These calculated values have been blurred a little, so none is exact

We ran approximate DFT-HSE06 on the complex formed by interstitial H and interstitial H in monoclinic HfO2 (P21/c) and found that its transition level (0/2-) below Ec is 0.43 eV.